A fitted model's guesses

SmMnAlO5 (Pbam, #55), at 300 K
functional: ML-r²SCAN+U
κL (isotopically pure): 14 W/(m K)

YInAl2O6 (211) (Pmc21, #26)
functional: ML-DFT (r2SCAN)
surface energy per unit area: 1.6 J/m²

Y4N2OS2 (31-2) (C2/m, #12)
functional: ML-DFT (r2SCAN)
IP: 4.4 eV

CeO2(111) with a BaWO4(001) overlayer
functional: ML-r²SCAN+rVV10 with HSE06 band edges
valence band offset (BaWO4 relative to CeO2): -0.8 eV

Pd(100)/ScPdSb(110) stack
functional: ML-r²SCAN+rVV10 with HSE06 band edges
remark: this method failed a lab check
n-type barrier height: 0.5 eV

Hf3C4 (111) (P4/mmm, #123)
functional: ML-DFT (r2SCAN)
workfunction: 3.5 eV

VPd2 deposited on GaN(000-1)
functional: ML-r²SCAN with HSE06 band edges
remark: this method failed a lab check
n-type barrier height: 1.1 eV

Mg2In6Sn (P4/mmm, #123)
functional: ML-DFT (r2SCAN)
ωp: 7.5 eV

La13Ti10OsO42 (R3)
functional: ML-hybrid DFT (HSE06)
optical permittivity ε_opt: 5.0

Zr9Nb11Si12 (P-62m, #189)
functional: ML-DFT (r2SCAN)
predicted band gap: 0.0 eV

glassy Al2H3 (1.821 g/cc)
functional: ML-r²SCAN+rVV10
remark: a learned potential made the glass
formation energy per atom (E_form): -0.2 eV atom⁻¹

La8Cu3ZnGa2Ge5 (001) (Pm, #6)
functional: an ML model of the study of adsorption in HSE06+D4 (starting from r²SCAN's structures)
energy of adsorption of fluorine from D4-corrected HSE06: -2.6 eV

GaAs0.0625Sb0.9375/AlAs0.25Sb0.75 on InP(001)
functional: ML-HSE06 with spin–orbit coupling
remark: this method failed a lab check
conduction band offset (AlAs0.25Sb0.75 relative to GaAs0.0625Sb0.9375): 0.0 eV

CuBeAsO4 (101) (I-4, #82)
functional: ML-DFT (r2SCAN)
IP: 5.5 eV

Bi2CuTiS5 (Cmc21, #36)
functional: ML-hybrid DFT (HSE06)
predicted band gap: 0.1 eV

SrGaTaO5 (C2/c), temperature: 300
functional: ML-DFT (r2SCAN)
average lattice thermal conductivity κL at 300 K without isotope scattering (Boltzmann transport equation, r2SCAN): 4 W/(m K)